Machine-learning estimates, not calculations

[ML-estimated r2SCAN+rVV10] interface between Ga(010) and Ta2C(01−11) (remark: this method has passed no lab check, and failed one on pairs that react): interfacial work of separation = 2.7 J/m^2
[ML-estimated r2SCAN+rVV10] P6_3/mmc Ru(10-11) with a Pm-3m LaPb3(110) overlayer: interfacial work of separation = 2.9 J/m^2